A fitted model's guesses for real and hypothetical materials (not first-principles results)

RbCoF4 (space group P4/mbm), (001) surface, from the bulk band edges by ML-r2SCAN meta-GGA => ionization potential 6.43 eV